# Output of a DFT surrogate

β-Ga1.25Al0.75O3/β-In0.5Al1.5O3 interface, coherently strained to (010)-oriented β-Al0.25Ga1.75O3 by an ML model of a dielectric-dependent hybrid with spin–orbit coupling (remark: this method failed a lab check) -> electron barrier from the first layer into the second -0.01 eV
magnesium selenide in P63mc, hexagonal, bromine atom occupying a selenium lattice site, in the growth regime where the defect forms most readily by ML-r2SCAN+rVV10 with HSE06 band edges (remark: further charges may be stable) -> formation energy with Fermi level in mid gap -0.29 eV
single-layer α-In2Se3 (tetrahedral In down) contacted by NiSi2(110) by ML-r2SCAN+rVV10 -> unrelaxed work of separation 0.33 J/m²
amorphous Ge69Fe31 by ML-r2SCAN meta-GGA (remark: a learned potential made the glass) -> formation energy 0.30 eV/atom
bilayer PtInSe6 by ML-r2SCAN+rVV10 (remark: this method failed a lab check) -> work of separation 0.383 J/m²
Mg4TaNbFe2O12 in P-1, triclinic by ML-HSE06 hybrid DFT -> electronic permittivity 4.47
Tl5Nb2O4Br9 in P-1, triclinic by ML-HSE06 hybrid DFT -> predicted band gap 2.61 eV
Sr3LaRhSe6 in P63cm by ML-r2SCAN meta-GGA -> mean linear thermal expansion at 300 K 14.6 ppm/K